Values estimated by a neural network for known or invented materials (not first-principles results).

When CoNb/amorphous HfO₂ is calculated with ML-r²SCAN (remark: a learned potential made the glass; this method failed a lab check), the effective work function of the metal on the dielectric is 3.82 eV.

We ran ML-r²SCAN on Dy1 O3 Y1 (Pnma) and found that its electronic part of the relative permittivity (εel) is 4.11.

When O4 S4 Si1 Sn6 (P2₁) is calculated with ML-r²SCAN (remark: without LO-TO splitting), the ω_max(Γ) is 818 cm⁻¹.

When amorphous ZrO₂-BaO (47 mol% BaO, balance ZrO₂) is calculated with ML-r²SCAN (remark: a learned potential made the glass), the static relative permittivity is 17.7.

When TiW8Ru (R-3m) is calculated with ML-r²SCAN, the predicted bandgap energy is 0.00 eV.

We ran ML-r²SCAN on Co13 Ga22 (I-42d) and found that its shear elastic modulus is 62 GPa.

We ran ML-r²SCAN+rVV10 on Ca5 S4 Se1 (P3m1) (remark: without LO-TO splitting) and found that its ω_max(Γ) is 325 cm⁻¹.

We ran ML-r²SCAN on Cl6 Nb1 O4 Pr3 (P6₃/m) (remark: 4f levels left out) and found that its predicted bandgap energy is 3.51 eV.